Surrogate-model predictions for possibly hypothetical materials

Zr4NiBi (P4/mcc) by ML-r2SCAN -> largest atomic magnetic moment 0.126 μB